Surrogate-model predictions for possibly hypothetical materials:

[ML-r²SCAN+rVV10 and r²SCAN] GaSiSe (R-3m, no. 166): mean energy of the longitudinal polar phonons = 32 meV
[ML-r2SCAN] InGdTeO6 (P-31c, no. 163): mean energy of the longitudinal polar phonons = 60 meV
[ML-r²SCAN+rVV10 and r²SCAN] Al4As2Se3 (P1, no. 1): mean energy of the longitudinal polar phonons = 40 meV
[ML-r2SCAN] lanthanum orthovanadate (P1, no. 1): mean energy of the longitudinal polar phonons = 55 meV
[ML-r2SCAN] Li4Ca2MgTh2N6 (C2/m, no. 12): mean energy of the longitudinal polar phonons = 60 meV
[ML-r2SCAN] BaMgSi3O9 (P-6c2): mean energy of the longitudinal polar phonons = 54 meV
[ML-r2SCAN] K2Pb2Ti2O7 (Pna2_1, no. 33): mean energy of the longitudinal polar phonons = 47 meV
[ML-r2SCAN] InSc2N3 (Cmc21): mean energy of the longitudinal polar phonons = 82 meV
[ML-r2SCAN] CuMg2AlO4 (P2_1, no. 4): mean energy of the longitudinal polar phonons = 68 meV
[ML-r2SCAN] LuZr2F11 (P-4c2, no. 116): mean energy of the longitudinal polar phonons = 56 meV
[ML-r²SCAN+rVV10 and r²SCAN] Ba3O2Br2 (C2/m, no. 12): mean energy of the longitudinal polar phonons = 32 meV
[ML-r2SCAN] Mg8Se6SO (Pmmm): mean energy of the longitudinal polar phonons = 40 meV
[ML-r2SCAN] Rb2Sb2(SeO3)3F2 (P1, no. 1): mean energy of the longitudinal polar phonons = 35 meV
[ML-r2SCAN] Na4MgZnSi2Ge2Se12 (P-1, no. 2): mean energy of the longitudinal polar phonons = 22 meV
[ML-r2SCAN] Cu2ZrSeO2 (C2/m, no. 12): mean energy of the longitudinal polar phonons = 41 meV
[ML-r2SCAN] KBa(CO3)F (P-6m2): mean energy of the longitudinal polar phonons = 38 meV